At the ML-HSE06 with spin-orbit coupling where it matters, averaged at 300 K, over all directions level, Na4Zn3S5 in Pnma shows a direction-averaged hole mass from HSE06 of 1.25 m₀.